# Estimates from a network trained on simulations for known or invented materials (not first-principles results)

La3RuZn (P-1, #2), (001) slab; ML-DFT (r2SCAN); E_surf 0.71 J m-2
Fm-3m MgO(100) on Ia-3d Y3Al5O12(110); ML-r²SCAN+rVV10 (remark: this method failed a lab check); work of separation 1.38 J m-2
La(001) on LaGaO3(120) (orthorhombic perovskite structure); ML-r²SCAN+rVV10 with HSE06 band edges; ΦBn 1.45 eV
YPd2Sn (P63/mmc), (10-10) surface; ML-DFT (PBEsol); E_vac − EF 4.02 eV
amorphous Ge50S25Ag25; ML-r²SCAN+rVV10 (remark: a learned potential made the glass); density (d) 5.65 g/cm^3
LiMoIn26P26 (R3m, #160), (11-20) slab; ML-r²SCAN+rVV10; IP 5.10 eV
calcium zirconate (Pnma, #62), Al interstitial (Al_i); an ML model of the study of a defect (r²SCAN, against HSE06's band edges) (remark: further charges may be stable); defect formation enthalpy at mid-gap EF under the growth conditions most favourable to the defect -1.15 eV
Mg3Pt/amorphous Al2O3 interface, interfacial oxygen 4.5 nm⁻²; ML-DFT (r2SCAN) (remark: a learned potential made the glass; this method failed a lab check); effective work function 3.66 eV
VRh/O-terminated diamond (001) interface; ML-r²SCAN with HSE06 band edges (remark: this method failed a lab check); ΦBn 3.06 eV
film of TiSi2 (010) (Cmcm) on Ba2ZrO4 (001); ML-r²SCAN+rVV10 with HSE06 band edges (remark: this method failed a lab check); ΦBn 0.59 eV
InAs0.5625P0.4375/In0.25Al0.25Ga0.5As0.6875Sb0.3125 heterojunction, pseudomorphic on InP(001); ML-HSE06 + SOC (remark: this method failed a lab check); Ev(InAs0.5625P0.4375) - Ev(In0.25Al0.25Ga0.5As0.6875Sb0.3125) -0.30 eV
Cu2CrO5 (C2/m, #12); ML-DFT (r2SCAN) (remark: without LO-TO splitting); highest-frequency Γ mode without LO–TO splitting 963 cm-1
In0.25Ga0.75As/Al0.4375Ga0.5625As heterojunction, pseudomorphic on AlAs(001); ML-HSE06 + SOC (remark: this method failed a lab check); Ev(In0.25Ga0.75As) - Ev(Al0.4375Ga0.5625As) 0.35 eV
Ir(111) on MoSi2(001) (molybdenum disilicide structure); ML-r²SCAN+rVV10 (remark: this method failed a lab check); work of separation 4.96 J m-2
a-NiZrTi (atomic ratio Ni:Zr:Ti = 65:30:5); ML-DFT (r2SCAN) (remark: a learned potential made the glass); per-atom formation energy -0.33 eV atom⁻¹
Ti2Nb3Pt4CuGe5 (R3m, #160), temperature: 300; ML-DFT (r2SCAN); isotropic average of the lattice thermal conductivity tensor at room temperature without isotopic disorder (phonon Boltzmann equation, r2SCAN meta-GGA) 14.6 W m⁻¹ K⁻¹
ordered Ba0.5Ca0.5CO3 (C2, #5), substitutional Na on the Ba site (Na_Ba); ML-hybrid DFT (HSE06) (remark: further charges may be stable); (0/−) level relative to the valence band maximum 0.65 eV
SrSnF6 (R-3); ML-PBEsol+U (remark: without LO-TO splitting); highest-frequency Γ mode without LO–TO splitting 585 cm-1
PbI2 monolayer in contact with Zn (10-10); ML-r²SCAN+rVV10; rigid work of separation 0.25 J m-2
Sc7W12MoO48 (P1, #1); ML-HSEsol; predicted band gap 2.78 eV
magnesium tantalate (Pbcn, #60), substitutional N on the O site (N_O); ML-hybrid DFT (HSE06) (remark: further charges may be stable); (+/0) level relative to the valence band maximum 1.77 eV
CsLiF2 (Pnma), (011) surface; ML-DFT (r2SCAN); IP 6.18 eV
amorphous Hf0.8Sc0.2O1.9–GaAs interface; ML-r²SCAN with hybrid band edges (remark: a learned potential made the glass; this method failed a lab check); Ec(Hf0.8Sc0.2O1.9) - Ec(GaAs) 2.09 eV
TiN (001) coating on sinoite-type Si2N2O (010); ML-r²SCAN+rVV10 with HSE06 band edges; ΦBn 3.71 eV